Surrogate-model predictions

According to surrogate HSE06, a complex of W at a site normally held by Hf and the Li_Hf substitutional defect at nearest-neighbour separation in monoclinic HfO2 (remark: shallow levels aren't counted) has a transition level above valence band (-2/-3) of 4.28 eV.